Formula, Theory, Remark, ΔVth [V]
"a-SiO2/(Ra,Dy)Ox/a-HfO2 (Ra:Dy = 75:25 in the interlayer)", ML-r²SCAN, a learned potential made the glass; this method failed a lab check; the HfO2 is largely crystalline, -0.944
amorphous SiO2/HfO2 with an oxide layer of 75% W and 25% B, ML-r²SCAN, a learned potential made the glass; this method failed a lab check; the HfO2 is largely crystalline, -0.209